Estimates for ideal, clean interfaces

Task: estimate the ML-r2SCAN+rVV10 result for TaRu(110) grown on Li(111).
Answer: work of separation 2.46 J/m²

Task: estimate the ML-r2SCAN+rVV10 result for C2/c BiO2(100) on Pnma Ba3GeO(010).
Answer: work of separation 2.36 J/m²

Q: What does ML-r2SCAN+rVV10 give for BaAg2(011) grown on Ag3Sn(021)?
A: The work of separation is 1.41 J/m².

Q: What does ML-r2SCAN+rVV10 give for Co2MnGe(110) grown on TiO(201)?
A: The work of separation is 2.86 J/m².

Task: estimate the ML-r2SCAN+rVV10 result for hexagonal La(0001) grown on Ag2BaS2(0001) (remark: this method failed a lab check: work of separation).
Answer: work of separation 1.87 J/m²

Q: What does ML-r2SCAN+rVV10 give for the Ce(001)/rock salt-type HfC(001) interface (remark: this method has passed no lab check, and failed one on pairs that react)?
A: The work of separation is 2.58 J/m².

Q: What does ML-r2SCAN+rVV10 give for TiO2(101) (P42/mnm) grown on Na2S(111)?
A: The work of separation is 0.44 J/m².

Q: What does ML-r2SCAN+rVV10 give for PrHg(111) grown on SrTiO3(100) (remark: this method failed a lab check: work of separation)?
A: The work of separation is 1.87 J/m².

Q: What does ML-r2SCAN+rVV10 give for BAs(100) grown on RbCl(100)?
A: The work of separation is 0.44 J/m².

Task: estimate the ML-r2SCAN+rVV10 result for the Be(0001)/MnP-type NiSi(111) interface (remark: this method has passed no lab check, and failed one on pairs that react).
Answer: work of separation 2.84 J/m²

Task: estimate the ML-r2SCAN+rVV10 result for the Rh(111)/Y-terminated aluminium diboride-type YB2(0001) interface (remark: this method has passed no lab check, and failed one on pairs that react).
Answer: work of separation 4.29 J/m²

Q: What does ML-r2SCAN+rVV10 give for Ti3Se4(10-10) grown on BiOCl(001) (remark: this method failed a lab check: work of separation)?
A: The work of separation is 0.74 J/m².

Task: estimate the ML-r2SCAN+rVV10 result for the RuAl(110)/Ta-terminated TaN(10−12) (tungsten carbide type) interface (remark: this method has passed no lab check, and failed one on pairs that react).
Answer: work of separation 4.17 J/m²

Q: What does ML-r2SCAN+rVV10 give for Ni3P(100) grown on TaNi2(001)?
A: The work of separation is 4.55 J/m².

Q: What does ML-r2SCAN+rVV10 give for Cu(110) grown on BeS(100) (remark: this method failed a lab check: work of separation)?
A: The work of separation is 1.49 J/m².

Task: estimate the ML-r2SCAN+rVV10 result for Au(111) grown on V3Sn(100).
Answer: work of separation 2.92 J/m²

Task: estimate the ML-r2SCAN+rVV10 result for ScTaO4(110) grown on SiO2(001) (P41212).
Answer: work of separation 2.16 J/m²

Q: What does ML-r2SCAN+rVV10 give for HfSi(110) grown on LaNi2(100)?
A: The work of separation is 3.21 J/m².

Task: estimate the ML-r2SCAN+rVV10 result for Zr5Te6(10-11) grown on ZnIn2Te4(100) (remark: this method failed a lab check: work of separation).
Answer: work of separation 0.76 J/m²

Q: What does ML-r2SCAN+rVV10 give for Au(001) on Y2O3(110) (bixbyite structure) (remark: this method failed a lab check: a work of adhesion's change between two substrates)?
A: The work of separation is 1.05 J/m².

Q: What does ML-r2SCAN+rVV10 give for Tl(0001) on MoC(10−11) (tungsten carbide structure) (remark: this method has passed no lab check, and failed one on pairs that react)?
A: The work of separation is 1.7 J/m².

Task: estimate the ML-r2SCAN+rVV10 result for Ru(0001) grown on LiPd(0001).
Answer: work of separation 3.81 J/m²

Q: What does ML-r2SCAN+rVV10 give for NiSb(0001) grown on Bi2O2Te(101) (remark: this method failed a lab check: work of separation)?
A: The work of separation is 1.71 J/m².

Task: estimate the ML-r2SCAN+rVV10 result for P63/mmc Mo2GaC(0001) on P-4m2 InGaP2(112) [zincblende (110)] (remark: this method failed a lab check: work of separation).
Answer: work of separation 3.38 J/m²